Estimates for ideal, clean interfaces

Crystal & Theory & Remark & Result \\
\hline
Pm(0001) (P63/mmc) with a Ti8C5(01-12) (R-3m) overlayer & surrogate r²SCAN+rVV10 & - & interface separation energy 2.55 J/m2 \\
Ba3As2O8(01-12) (R-3m) with a CoGe2(201) (Cmce) overlayer & surrogate r²SCAN+rVV10 & this method failed a lab check: work of separation & interface separation energy 0.59 J/m2 \\
TaC(100) (Fm-3m) with a Cr(110) (Im-3m) overlayer & surrogate r²SCAN+rVV10 & - & interface separation energy 3.27 J/m2 \\
HfIr3(100) (Pm-3m) with a Ta4AlC3(0001) (P63/mmc) overlayer & surrogate r²SCAN+rVV10 & - & interface separation energy 6.84 J/m2 \\
LiBr(100) (Fm-3m) with a MoO2(100) (P42/mnm) overlayer & surrogate r²SCAN+rVV10 & this method failed a lab check: work of separation & interface separation energy 0.19 J/m2 \\
InSb(110) (F-43m) with a TaC(100) (Fm-3m) overlayer & surrogate r²SCAN+rVV10 & this method failed a lab check: work of separation & interface separation energy 0.8 J/m2 \\
ZrO2(110) (P21/c) with a CaAg(010) (Cmcm) overlayer & surrogate r²SCAN+rVV10 & this method failed a lab check: work of separation & interface separation energy 1.14 J/m2 \\
ZnIn2Se4(100) (I-4) with a Co2FeAl(110) (Fm-3m) overlayer & surrogate r²SCAN+rVV10 & this method failed a lab check: work of separation & interface separation energy 1.48 J/m2 \\
Lu(0001) (P63/mmc) with a Hf2Ge(211) (I4/mcm) overlayer & surrogate r²SCAN+rVV10 & - & interface separation energy 3.02 J/m2 \\
Ni3Sn4(001) (C2/m) with a PtGe2(010) (Pnnm) overlayer & surrogate r²SCAN+rVV10 & - & interface separation energy 1.88 J/m2 \\
Co2MnSn(100) (Fm-3m) with a BaMoO3(100) (Pm-3m) overlayer & surrogate r²SCAN+rVV10 & - & interface separation energy 3.83 J/m2 \\
BaO(100) (Fm-3m) with a BaNb2O6(021) (C2221) overlayer & surrogate r²SCAN+rVV10 & - & interface separation energy 0.56 J/m2 \\
LaCuOS(102) (P4/nmm) with a BaWO4(001) (I41/a) overlayer & surrogate r²SCAN+rVV10 & - & interface separation energy 0.86 J/m2 \\
Nd(0001) (P63/mmc) with a TaP(101) (I41md) overlayer & surrogate r²SCAN+rVV10 & - & interface separation energy 3.33 J/m2 \\
Pbcn W2C(101) on P63/mmc Mg(0001) & surrogate r²SCAN+rVV10 & - & interface separation energy 2.81 J/m2 \\
Cr5B3(101) (I4/mcm) with an YCu5(10-10) (P6/mmm) overlayer & surrogate r²SCAN+rVV10 & - & interface separation energy 3.91 J/m2 \\
Ba4Sb2O(001) (I4/mmm) with a GaP(110) (F-43m) overlayer & surrogate r²SCAN+rVV10 & - & interface separation energy 0.58 J/m2 \\
P213 PtAl(110) on Fm-3m HgPo(110) & surrogate r²SCAN+rVV10 & - & interface separation energy 1.91 J/m2 \\
CuInO2(11-20) (R-3m) with a MgGeP2(001) (I-42d) overlayer & surrogate r²SCAN+rVV10 & - & interface separation energy 1.36 J/m2 \\
Sr2B2O5(101) (P21/c) with a ZnSnF6(01-12) (R-3) overlayer & surrogate r²SCAN+rVV10 & - & interface separation energy 0.58 J/m2 \\
TaO2(101) (P42/mnm) with a Sn(100) (I41/amd) overlayer & surrogate r²SCAN+rVV10 & - & interface separation energy 1.07 J/m2 \\
Ca(111) coating on PbWO4(101) & surrogate r²SCAN+rVV10 & this method failed a lab check: a work of adhesion's change between two substrates & work of interfacial separation per unit area 1.35 J/m2 \\
BN(111)B (F-43m) with a MgBe2N2(0001) (P-3m1) overlayer & surrogate r²SCAN+rVV10 & - & interface separation energy 3.93 J/m2 \\
Re(10-10) (P63/mmc) with a Gd2BiO2(101) (I4/mmm) overlayer & surrogate r²SCAN+rVV10 & - & interface separation energy 2.14 J/m2 \\
CdSe(10-10) (P63mc) with a ZnSiN2(010) (Pna21) overlayer & surrogate r²SCAN+rVV10 & - & interface separation energy 0.69 J/m2 \\
GaF3(11-20) (R-3c) with an Al(100) (Fm-3m) overlayer & surrogate r²SCAN+rVV10 & this method failed a lab check: work of separation & interface separation energy 1.51 J/m2 \\
TaB(010) (Cmcm) with a ZrRu(100) (Pm-3m) overlayer & surrogate r²SCAN+rVV10 & - & interface separation energy 7.39 J/m2 \\
Ti(10-10) (P63/mmc) with a Pt2Ge(10-10) (P-62m) overlayer & surrogate r²SCAN+rVV10 & - & interface separation energy 5 J/m2 \\
Ni3Si(100) (Pm-3m) with a TaSi2(0001) (P6422) overlayer & surrogate r²SCAN+rVV10 & - & interface separation energy 5.58 J/m2 \\
FeB(110) (Pnma) with a RuAl(100) (Pm-3m) overlayer & surrogate r²SCAN+rVV10 & - & interface separation energy 5.4 J/m2 \\
I4/mmm WSi2(110) on Fd-3m MgAl2O4(111) & surrogate r²SCAN+rVV10 & this method failed a lab check: work of separation & interface separation energy 2.26 J/m2 \\
TiSe2(0001) (P-3m1) with a VB(001) (Cmcm) overlayer & surrogate r²SCAN+rVV10 & - & interface separation energy 1.37 J/m2 \\